Approximate values: calculated results with some random noise added.

With exchange and correlation described by approximate DFT-r2SCAN, the ε(2+/0) − E_v for Al on Ga's site next to a vacancy of O in InGaZnO4 (P2/m, an ordered alloy) is 1.91 eV.
Method: approximate DFT-HSE06; property: migration energy (E_m) for three-dimensional transport; structure: migration of the S interstitial in zinc-blende GaSb (net charge 0) (remark: The final single points moved r2SCAN's barrier by -0.23 eV, so it depends on the k-points, or on which electronic state a run finds); value: about 0.53 eV.
With approximate DFT-HSE06, the metastable E_c − ε(+/0) for the Mg–vacancy complex (MgGa–VAs) in ZB GaAs is about 1.43 eV.
Modelling a film of I4/mcm W5Si3 (100) on Fm-3m PbSe (100) (remark: this method failed a lab check: work of separation) with approximate r²SCAN+rVV10, one finds that the work of interfacial separation is 1.5 J/m².
With approximate DFT-HSE06, the binding energy (positive = bound) for neutral defects for the F–P complex (FC–PSi) in 4H-SiC (P63mc) is 1.71 eV.
